# Machine-learning estimates for real and hypothetical materials

amorphous Al14.5Zr14.5La8.2O62.9 was studied in ML-r²SCAN+rVV10 (remark: a learned potential made the glass), where its ΔEf equals -3.55 eV/atom.

amorphous Al29.6Si10.9O45.8N13.7 was studied in ML-r²SCAN+rVV10 (remark: a learned potential made the glass), where its ΔEf equals -2.66 eV/atom.

Within ML-r²SCAN+rVV10, amorphous Ti10.8W9.2Ba7.8La6.1O66.1 (remark: a learned potential made the glass) is found to have a ΔEf of -3.11 eV/atom.

Within ML-r²SCAN+rVV10, amorphous Ta24.6Zr2.6Ge2O70.8 (remark: a learned potential made the glass) is found to have a ΔEf of -2.99 eV/atom.